Machine-learning estimates, not calculations

orthorhombic Si2N2O, complex of a S atom occupying an O site and a missing Si atom | surrogate HSE06 | equilibrium binding energy at the conduction band's bottom 1.05 eV
tetragonal SrTiO3, complex of Li at an interstitial site and Ge at a site normally held by Ti at nearest-neighbour separation | surrogate HSE06 | complex binding energy, Ge_Ti(0) + Li_i(+1) → Ge_Ti–Li_i(+1) -0.01 eV
wurtzite GaN (P63mc), nearest-neighbour configuration of Cl at a site normally held by N and an extra N atom between lattice sites | ML-HSE06 (remark: shallow levels aren't counted) | thermodynamic +3/+1 level above the valence band 0.26 eV
monoclinic HfO2, Mg on Hf's site next to Mn on Hf's site | ML-estimated HSE06 (remark: shallow levels aren't counted) | transition level above valence band (-3/-4) 3.43 eV
zinc-blende GaAs, single Fe atom replacing Ga immediately neighbouring the Fe_Ga substitutional defect | surrogate HSE06 | binding energy with the Fermi level at the conduction band's bottom -0.28 eV
α-Al2O3, complex of iodine replacing an oxygen atom and a missing aluminum atom | surrogate HSE06 | fixed-charge binding energy (q = -2) 3.3 eV
monoclinic ZrO2, interstitial F as a nearest neighbour of Co at an interstitial site | ML-HSE06 | binding energy associated with Co_i(+2) + F_i(0) → Co_i–F_i(+2) 0.75 eV
Si3N4, As atom at an interstitial site in the +3 charge state, β-phase | estimated r2SCAN | diffusion barrier 0.3 eV
diamond cubic Si, Ge substituting for Si paired with Mn at an interstitial site at nearest-neighbour distance | surrogate HSE06 | Fermi-level-dependent binding energy at mid-gap 0.05 eV
InGaZnO4 (P2/m), magnesium at a zinc site next to a W_Ga substitution, an ordered alloy | ML-estimated HSE06 (remark: shallow levels aren't counted) | +3/+2 charge-state transition energy above the VBM 1.99 eV
HfSiO4 (I41/amd), Ag_Hf-La_Hf pair | estimated HSE06 | charge-neutral pair binding energy 0.58 eV
bromellite (BeO), Ti on Be's site next to interstitial Cl | estimated HSE06 (remark: shallow levels aren't counted) | transition level above valence band (+1/0) 5.24 eV
β-Ga2O3, Ca on Ga's site next to interstitial N | estimated HSE06 | binding energy (positive if they attract) (Fermi level at the host's own trapped hole's level) 0.63 eV
HfZrO4 (Pc), La on Hf's site next to Mn on Hf's site, an ordered alloy | ML-estimated HSE06 | binding energy of the neutral pair 0.67 eV
zircon, ZrSiO4, Ti substituting for Zr and Sn substituting for Zr on neighbouring sites | estimated HSE06 | binding energy in the neutral charge state 0 eV
quartz-type GeO2, complex of a C_O substitution and a Co interstitial | ML-estimated HSE06 | energy lowering upon pairing, C_O(-1) + Co_i(+1) → C_O–Co_i(0) 2.29 eV
bixbyite Y2O3, iron replacing an yttrium atom paired with selenium in place of one oxygen atom | estimated HSE06 (remark: shallow levels aren't counted) | +5/+4 charge-state transition energy above the VBM 0.07 eV
AlN (P63mc), Sc interstitial, q = +3, wurtzite | ML-estimated HSE06 | energy barrier for diffusion (excluding formation) 1.85 eV
BN (F-43m), complex of the W-on-B substitution and P substituting for B at nearest-neighbour separation | surrogate HSE06 (remark: shallow levels aren't counted) | 0/-1 ionization level above the VBM 4.98 eV
TiC, Ti-site Sc with an adjacent Ti vacancy, rock-salt | estimated r2SCAN | migration barrier 4.99 eV
cubic GaP, nearest-neighbor pair of a Se_P substitution and an In atom occupying a Ga site | surrogate HSE06 | binding energy for In_Ga(0) + Se_P(+1) → In_Ga–Se_P(+1) 0.03 eV
Cu2O (Pn-3m), Si_Cu-Cl_i complex | estimated HSE06 | binding energy (positive if they attract) (Si_Cu(+1) + Cl_i(0) → Si_Cu–Cl_i(+1)) 0.45 eV
diamond, Zn_C-V_C complex | surrogate HSE06 (remark: shallow levels aren't counted) | transition level above valence band (-1/-2) 2.97 eV
anatase TiO2, F on O's site next to La on Ti's site | ML-estimated HSE06 (remark: shallow levels aren't counted) | +2/+1 level relative to the VBM 0.83 eV